Values estimated by a neural network for known or invented materials (not simulated directly)

According to ML-DFT-HSE06, magnesium replacing indium in InBaF5 [P2_12_12_1] (remark: further charges may be stable) has a (+/0) defect level above the top of the valence band of 1.07 eV. At the ML-r2SCAN+rVV10 with HSE06 band edges level, interstitial S in ZnSr3S4 [P-43m] (remark: further charges may be stable) shows a (+/0) defect level above the top of the valence band of 0.54 eV. At the ML-DFT-HSE06 level, scandium replacing strontium in SrLi4P2 [R-3m] (remark: further charges may be stable) shows a (+/0) defect level above the top of the valence band of 1.43 eV. According to ML-r2SCAN with HSE06 band edges, tin replacing gallium in Ga2Cu2Se3S [C2] (remark: further charges may be stable) has a (+/0) defect level above the top of the valence band of 1.25 eV. At the ML-DD-RSH-CAM level, an oxygen-site vacancy in TiO5S [C2/c] (remark: further charges may be stable) shows a (+/0) defect level above the top of the valence band of 5.11 eV. According to ML-DFT-HSE06, carbon replacing nitrogen in wurtzite-derived Mg2PN3 (remark: further charges may be stable) has a (+/0) defect level above the top of the valence band of 0.10 eV. According to ML-DD-RSH-CAM, germanium replacing tin in SnCd2SiAs4 [I-4] (remark: further charges may be stable) has a (+/0) defect level above the top of the valence band of 0.01 eV. At the ML-DFT-HSE06 level, palladium replacing magnesium in HgMg3Se4 [Pmn2_1] (remark: further charges may be stable) shows a (+/0) defect level above the top of the valence band of 0.46 eV. According to ML-r2SCAN with HSE06 band edges, hydrogen at an interstitial site in USm6O12 [R-3] (remark: further charges may be stable; 4f levels left out) has a (+/0) defect level above the top of the valence band of 2.62 eV. At the ML-r2SCAN with HSE06 band edges level, titanium replacing oxygen in ReK2Rb3O6 [Cmce] (remark: further charges may be stable) shows a (+/0) defect level above the top of the valence band of 3.20 eV. According to ML-r2SCAN with HSE06 band edges, C on N's site in Mg2InPN4 [Pmn21] (remark: further charges may be stable) has a (+/0) defect level above the top of the valence band of 0.65 eV. According to ML-DFT-HSE06, interstitial H in GeO2 [P3121] (remark: further charges may be stable) has a (+/0) defect level above the top of the valence band of 4.72 eV. At the ML-DFT-HSE06 level, N on O's site in Li4UO5 [I4/m] (remark: further charges may be stable) shows a (+/0) defect level above the top of the valence band of 0.94 eV. At the ML-DFT-HSE06 level, fluorine replacing oxygen in AlY3O6 [Cmc2_1] (remark: further charges may be stable) shows a (+/0) defect level above the top of the valence band of 5.36 eV. According to ML-DFT-HSE06, Mo on Nb's site in Rb2AgNbS4 [Fddd] (remark: further charges may be stable) has a (+/0) defect level above the top of the valence band of 1.42 eV. At the ML-r2SCAN with HSE06 band edges level, a zirconium-site vacancy in ZrCe3O8 [P1] (remark: further charges may be stable) shows a (+/0) defect level above the top of the valence band of 1.33 eV.